Output of a DFT surrogate for possibly hypothetical materials (not first-principles results).

Calculations on Tl7AgSn7F23 (Cc) with ML-r2SCAN yield a ΔE_f of -2.18 eV atom⁻¹.
Calculations on BiTi2Hf2Sb (I4mm, no. 107) with ML-r2SCAN yield a ΔE_f of -0.41 eV atom⁻¹.